Within ML-r2SCAN meta-GGA, RuOsTe2S2 (space group Pc) is found to have a room-temperature resistivity of 54 μΩ·cm.
YNi4In (space group F-43m, cubic) was studied in ML-r2SCAN meta-GGA, where its room-temperature resistivity equals 26.5 μΩ·cm.
Within ML-r2SCAN meta-GGA, Sc2Pt6C (space group Fm-3m) is found to have a room-temperature resistivity of 48 μΩ·cm.
Within ML-DFT (PBEsol), Fe8Ga (space group I4/mmm, tetragonal) is found to have a room-temperature resistivity of 17.6 μΩ·cm.
Ru3OsGe4 (space group R-3m) was studied in ML-r2SCAN meta-GGA, where its room-temperature resistivity equals 6.6 μΩ·cm.
AgIn3 (space group Pm-3m, cubic) was studied in ML-r2SCAN meta-GGA, where its room-temperature resistivity equals 11.1 μΩ·cm.
HfCoRu2C (space group P4/mmm) was studied in ML-r2SCAN meta-GGA, where its room-temperature resistivity equals 26.0 μΩ·cm.
Within ML-r2SCAN meta-GGA, Hf2NbC3 (space group C2/c, monoclinic) is found to have a room-temperature resistivity of 24.3 μΩ·cm.
CoPtAl2 (space group Fm-3m) was studied in ML-r2SCAN meta-GGA, where its room-temperature resistivity equals 7.3 μΩ·cm.
Y3Si6MoPd7Rh (space group P-62m, hexagonal) was studied in ML-PBEsol with spin–orbit coupling, where its room-temperature resistivity equals 66 μΩ·cm.
Ga6B (space group Pm-3m, cubic) was studied in ML-r2SCAN meta-GGA, where its room-temperature resistivity equals 23.9 μΩ·cm.
Within ML-DFT (PBEsol), Zr2ZnB6 (space group Pbam, orthorhombic) is found to have a room-temperature resistivity of 17.1 μΩ·cm.
Within ML-r2SCAN meta-GGA, Cr7Cu14Ge3 (space group Cmmm, orthorhombic) is found to have a room-temperature resistivity of 46.1 μΩ·cm.
ThGaSi (space group P6/mmm) was studied in ML-r2SCAN meta-GGA, where its room-temperature resistivity equals 32.8 μΩ·cm.
Within ML-r2SCAN meta-GGA, Zr2Mn2NbFePd5 (space group P4/mmm) is found to have a room-temperature resistivity of 27.1 μΩ·cm.
Within ML-PBEsol with spin–orbit coupling, La4Ge15P5IrW3 (space group P-4, tetragonal) is found to have a room-temperature resistivity of 105 μΩ·cm.